(Ti,Dy)O_x-inserted amorphous SiO2/HfO2 (inserted cations: 75% Ti, 25% Dy) / ML-r2SCAN (remark: a learned potential made the glass; this method failed a lab check; the HfO2 is largely crystalline) / change in threshold voltage: -0.125 V
trigonal KCsTeCl6 [P312] / ML-r2SCAN+rVV10 / conduction-band effective mass: 2.20 m_0